Machine-learning estimates, not calculations

We ran ML-estimated HSE06 on Re on Al's site next to interstitial Na in wurtzite AlN (remark: shallow levels aren't counted) and found that its charge transition level (+2/+1) below the conduction band minimum is 2.98 eV.